Learned estimates of DFT results (not calculations):

an ML model of a dielectric-dependent hybrid + spin-orbit coupling run on KNbO3/LaAl0.25Lu0.75O3 on PbSnO3(001) (remark: this method failed a lab check) finished: barrier height for electrons going from KNbO3 to LaAl0.25Lu0.75O3 = 3.77 eV
ML-r2SCAN run on Ba5Sr5Mg2S12 in C2/m, No. 12 finished: electronic dielectric constant = 4.50
ML-r2SCAN run on RbPN2 in C2/c, No. 15 finished: estimated energy gap = 4.02 eV
ML-r2SCAN with hybrid band edges run on SiO0.44P1.04/GaN gate stack (remark: a learned potential made the glass; this method failed a lab check) finished: CBO (Si1O0.44P1.04 relative to GaN) = 1.45 eV
ML-r2SCAN run on Cd2SeTe(001) contacted by Hf5Si3 finished: interface energy per unit area = 0.09 J/m2
ML-r2SCAN run on (0001)-oriented Ba6Os2ON6 surface in R-3, No. 148 finished: work function φ = 2.15 eV
ML-r2SCAN run on amorphous Sc56Si36Al8 oxide (remark: a learned potential made the glass) finished: formation energy per atom (ΔEf) = -3.33 eV per atom
ML-r2SCAN run on Nb5Mo4Co in P4/mmm, (311) surface finished: specific surface energy = 2.87 J/m2
ML-r2SCAN+rVV10 run on SrTiO3(100) grown on Ru(10-11), lattice match 3 (remark: this method failed a lab check) finished: work of separation (WoS) = 2.40 J/m2
ML-r2SCAN run on InIr7Pt4 in P-1, No. 2 finished: heat of formation = -0.03 eV per atom
ML-r2SCAN+rVV10 run on InSn2Sb in Pmma, No. 51 finished: estimated energy gap = 0.00 eV
ML-r2SCAN run on Cs2LaLuMo4O16 in P21, No. 4 (remark: without LO-TO splitting) finished: maximum zone-center phonon frequency (no LO-TO splitting) = 960 cm-1
ML-r2SCAN run on Zr2Nb2C3 in P3m1, No. 156 finished: modulus of rigidity (G) = 140 GPa
ML-r2SCAN+rVV10 run on amorphous In4Se78La18 (remark: a learned potential made the glass) finished: tensile modulus = 24.9 GPa
an ML model of the study of adsorption in HSE06+D4 (starting from r2SCAN's structures) run on (111)-oriented Sc6IrAu5 surface in Cmmm, No. 65 finished: ΔE_H* (HSE06+D4) = -0.80 eV
ML-r2SCAN run on La4CdSiPt3 in Immm, No. 71 finished: plasma energy = 2.66 eV